{"formula": "La₀.₆₄Ga₀.₃₆O₁.₂₄₅N₀.₁₇ glass", "xc": "ML-DFT (r2SCAN)", "remark": "a learned potential made the glass", "formation energy per atom [eV/atom]": -2.80}
{"formula": "90.9SiO₂-7Ta₂O₅-2.1TiO₂ glass (mol%)", "xc": "ML-DFT (r2SCAN)", "remark": "a learned potential made the glass", "formation energy per atom [eV/atom]": -2.93}
{"formula": "amorphous Se53La28Al19 oxide", "xc": "ML-DFT (r2SCAN)", "remark": "a learned potential made the glass", "formation energy per atom [eV/atom]": -2.37}
{"formula": "amorphous Si21Ge79", "xc": "ML-r2SCAN+D3", "remark": "a learned potential made the glass", "formation energy per atom [eV/atom]": -0.24}
{"formula": "Ge₁₇Si₁₄S₂₇Se₄₂ glass", "xc": "ML-r2SCAN+D3", "remark": "a learned potential made the glass", "formation energy per atom [eV/atom]": -0.33}
{"formula": "amorphous Mg42Al38Si20 oxide", "xc": "ML-DFT (r2SCAN)", "remark": "a learned potential made the glass", "formation energy per atom [eV/atom]": -2.99}
{"formula": "71.8SiO₂-15.4Al₂O₃-12.8La₂O₃ glass (mol%)", "xc": "ML-DFT (r2SCAN)", "remark": "a learned potential made the glass", "formation energy per atom [eV/atom]": -3.14}
{"formula": "As₂₀Sb₁₂Ta₁₂Se₅₆ glass", "xc": "ML-r2SCAN+D3", "remark": "a learned potential made the glass", "formation energy per atom [eV/atom]": -0.29}
{"formula": "amorphous Al14S86", "xc": "ML-r2SCAN+D3", "remark": "a learned potential made the glass", "formation energy per atom [eV/atom]": -0.25}
{"formula": "As₃₁Sb₁₆Se₅₃ glass", "xc": "ML-r2SCAN+D3", "remark": "a learned potential made the glass", "formation energy per atom [eV/atom]": -0.06}
{"formula": "As₁₁Sb₇Te₆₈Se₁₄ glass", "xc": "ML-r2SCAN+D3", "remark": "a learned potential made the glass", "formation energy per atom [eV/atom]": 0.07}
{"formula": "Ga₁₂Si₁₂Se₅₁Te₂₅ glass", "xc": "ML-r2SCAN+D3", "remark": "a learned potential made the glass", "formation energy per atom [eV/atom]": -0.26}
{"formula": "67.5SiO₂-18.5B₂O₃-13.9La₂O₃ glass (mol%)", "xc": "ML-DFT (r2SCAN)", "remark": "a learned potential made the glass", "formation energy per atom [eV/atom]": -3.03}
{"formula": "amorphous Al63Si20Mg17 oxide", "xc": "ML-DFT (r2SCAN)", "remark": "a learned potential made the glass", "formation energy per atom [eV/atom]": -3.04}
{"formula": "Ge₃₆S₈Se₅₆ glass", "xc": "ML-r2SCAN+D3", "remark": "a learned potential made the glass", "formation energy per atom [eV/atom]": -0.19}
{"formula": "amorphous As45Se41S14", "xc": "ML-r2SCAN+D3", "remark": "a learned potential made the glass", "formation energy per atom [eV/atom]": -0.02}